# Estimates from a network trained on simulations for real and hypothetical materials (not first-principles results)

W2MoSe6 (P63/mcm) was studied in ML-r2SCAN and r2SCAN+rVV10, where its high-frequency relative permittivity equals 12.0.
Within ML-DFT-r2SCAN, ZnSnAsP (I-4m2) is found to have an ε_elec from r2SCAN of 12.2.
Ag3AsS3 (silver thioarsenite) (C2/c) was studied in ML-r2SCAN+rVV10, where its CBM effective mass equals 0.79 m_e.
the InGaP2(001)–ScRe2 interface was studied in ML-DFT-r2SCAN, where its γ_int equals -0.15 J m-2.
TiAl(101) in contact with CaMoO4(001) was studied in ML-r2SCAN+rVV10 with HSE06 band edges, where its φBn equals 0.48 eV.
PtTa2O6 (Pmna) was studied in ML-DFT-r2SCAN (remark: without LO-TO splitting), where its highest Γ-point phonon frequency equals 904 1/cm.
Within ML-r2SCAN+U, Ba2Dy2Ti2Co4O13 (Cm) is found to have a bulk modulus B0 of 152 GPa.
Within ML-DFT-r2SCAN, a pair of Ca_Rh and Rh_Ca antisite defects in CaRh2P2 (I4/mmm) (charge: 0) is found to have a formation energy of a close antisite pair of 3.91 eV.
Within ML-HSE06 + spin-orbit coupling, the In0.25Ga0.75As0.3125Sb0.6875/Ga0.125In0.875As heterojunction on a (001) InAs substrate (remark: this method failed a lab check) is found to have a band offset CBM(In0.875Ga0.125As) − CBM(In0.25Ga0.75As0.3125Sb0.6875) of -0.51 eV.
the Ga0.0625Al0.9375P/AlSb0.3125As0.6875 heterojunction on a (001) GaAs substrate was studied in ML-HSE06 + spin-orbit coupling (remark: this method failed a lab check), where its band offset VBM(Al0.9375Ga0.0625P) − VBM(AlAs0.6875Sb0.3125) equals -0.96 eV.
A N-for-Te substitution (N_Te) in La6TeO12 (R-3) was studied in ML-DD-RSH-CAM (remark: further charges may be stable), where its acceptor ionization energy (0/−) equals 2.66 eV.
Within ML-r2SCAN with HSE06 band edges, the O self-interstitial (O_i) in Ca6CuSb3Ru4O20 (P2) (remark: further charges may be stable) is found to have an acceptor ionization energy (0/−) of 0.77 eV.
Within ML-DFT-r2SCAN, iridium dissolved at low concentration in Ta (tantalum) (P63/mmc) is found to have a heat of solution with respect to the pure elemental solute of -1.64 eV.
I41/amd Sn(100) on P42/mnm MgF2(101), fit 2 was studied in ML-r2SCAN+rVV10 (remark: this method failed a lab check), where its work of separation (WoS) equals 0.32 J m-2.
Within ML-r2SCAN with HSE06's shift, non-crystalline Si0.63Al0.37O1.68N0.09 (remark: a learned potential made the glass; this method failed a lab check) is found to have a predicted E_Tauc of 6.27 eV.
Within ML-DFT-HSE06, the (11-20) surface of Sr3Bi(BO3)3 (R-3) (from the bulk band edges) is found to have an IP of 4.62 eV.